compound  method  remark  zero-frequency dielectric constant
amorphous Si61P39 oxide  ML-r2SCAN  a learned potential made the glass  4.24